Surrogate-model predictions

At the ML-r2SCAN+rVV10 level, Fm-3m Ag(111) on P42/nmc Nb4O5(101) shows a work of separation W_sep of 1.42 J m⁻².

According to ML-r2SCAN+rVV10, a C2/c BiVO4 (010)/I-42d SiO2 (110) stack has a work of separation W_sep of 2.22 J m⁻².

At the ML-r2SCAN+rVV10 level, I4/mcm Mo5Si3(101) on R-3 ZnSnF6(01-12) (remark: this method failed a lab check: work of separation) shows a work of separation W_sep of 1.15 J m⁻².

At the ML-r2SCAN+rVV10 level, a P6_3/mmc Ta2GaC (0001)/Pm-3m Fe4N (100) stack shows a work of separation W_sep of 5.35 J m⁻².